A fitted model's guesses for real and hypothetical materials (not calculations).

[ML-r²SCAN] La2PtBiSb (P3m1): solar absorptivity of the opaque material = 53.6 %